Machine-learning estimates, not calculations

We ran estimated r2SCAN+rVV10 on the BaSnO$_3$(110)/NaInSe$_2$(11-20) interface and found that its work of separation is 1.38 J/m².

We ran estimated r2SCAN+rVV10 on the RuGa$_2$(010)/cubic CuI(111)B interface and found that its work of separation is 0.77 J/m².

When the Mg(10-10)/Ba$_3$P$_{14}$(010) interface is calculated with estimated r2SCAN+rVV10 (remark: this method failed a lab check: work of separation), the work of separation is 0.63 J/m².

When Im-3m Mo(111) on Fm-3m LaMg3(100) is calculated with estimated r2SCAN+rVV10, the work of separation is 2.93 J/m².

When the Cu(111)/SrCl$_2$(110) interface is calculated with estimated r2SCAN+rVV10 (remark: this method failed a lab check: work of separation), the work of separation is 0.46 J/m².

We ran estimated r2SCAN+rVV10 on Fm-3m Co(110) on R-3c Ni3C(10-14) and found that its work of separation is 4.04 J/m².

When Fm-3m NiSi2(111) on Cmcm CaAg(010) is calculated with estimated r2SCAN+rVV10, the work of separation is 1.85 J/m².

We ran estimated r2SCAN+rVV10 on the NbC(100)/SnF$_3$(100) interface (remark: this method failed a lab check: work of separation) and found that its work of separation is 0.82 J/m².

When the ScPdSb(110)/CuGaSe$_2$(110) interface is calculated with estimated r2SCAN+rVV10, the work of separation is 1.16 J/m².

When the TiSi$_2$(021) [Cmcm]/hexagonal CdSe(11-20) interface is calculated with estimated r2SCAN+rVV10 (remark: this method failed a lab check: work of separation), the work of separation is 0.8 J/m².

When the TbHg(110)/ZrGe(010) interface is calculated with estimated r2SCAN+rVV10, the work of separation is 2.41 J/m².

We ran estimated r2SCAN+rVV10 on the LuMg(110)/Dy$_2$O$_3$(110) interface (remark: this method failed a lab check: work of separation) and found that its work of separation is 2 J/m².

We ran estimated r2SCAN+rVV10 on the Si(111)/RbLuS$_2$(0001) interface and found that its work of separation is 0.35 J/m².

When the CaCN$_2$(01-12)/SrTiN$_2$(001) interface is calculated with estimated r2SCAN+rVV10, the work of separation is 0.57 J/m².

When the NiF$_2$(100)/Ge(100) interface is calculated with estimated r2SCAN+rVV10, the work of separation is 0.62 J/m².

When I41md NbP(103) on R-3c GaF3(01-12) is calculated with estimated r2SCAN+rVV10 (remark: this method failed a lab check: work of separation), the work of separation is 0.57 J/m².